According to ML-r2SCAN+rVV10, a-Al–N–O–H (59 at.% Al, 20 at.% N, 5 at.% O and 16 at.% H, density 2.303 g/cm³) (remark: a learned potential made the glass) has a formation energy of -0.8 eV/atom.
At the ML-r2SCAN+rVV10 level, amorphous zirconium tantalum oxide (Ta/(Zr+Ta) = 0.06) (remark: a learned potential made the glass) shows a formation energy of -3.6 eV/atom.